Estimates from a network trained on simulations for materials that may not exist.

We ran ML-r2SCAN meta-GGA on Sr₂CaMg₂Al₇ [#166] and found that its daylight transmittance of a 10 nm film is 19.5 %. We ran ML-r2SCAN meta-GGA on MgNi₃B₂ [#74] and found that its daylight transmittance of a 10 nm film is 29.5 %.